Estimates, from a fitted model

For each compound: ML-estimated Debye temperature [kelvin]; ML-estimated volume per atom [Å³]
Li6Ho2Co3Sb7 is 267 19.6
CsLuTe2 (R-3m) is 160 38
BaAlRuAs2 (I4/mmm, No. 139) is 269 23
ZrRh2 is 330 16.0
TbCaSb2 is 229 29
LuScCu4 is 286 15.9
Ga3La5RhPdPb3 is 198 26
AgBi (Pmma, No. 51) is 122 25
CoP2Se3.6Te0.4 is 195 23
Sr2Mn3As2Se2 is 236 24
CuIr2Te3.9S0.1 is 160 23
Sr3Si5 (Cmcm, No. 63) is 367 24
ZnNi3O is 335 10.8
NiMg7Si8 is 503 17.9
TiAuPt2 is 268 15.3
Hf3.76C0.24Pd2O is 208 16.1
Cr0.92Fe1.08As is 368 13.0
HfSrTiVZr is 221 23
ZrAuSn (F-43m) is 258 20
W4Pd3Te16 (C2/m, No. 12) is 150 26
TaSe1.82Te0.18 is 191 22
CaPt2P2 is 243 16.7
BaDyCuTe3 is 180 31
Y2Mn3Cu9P7 is 356 14.3
Yb5Ni2Sb6 is 204 24
Li0.95Pd0.05 is 293 20
EuPdBi is 162 25
TbHfNO5 is 392 12.4
SnSr2Zn2P2O2 is 311 18.8
NaCo2Se2 is 221 18.6
HfCu3.9Ag1.1 is 298 13.9
CuBiSeTe is 172 26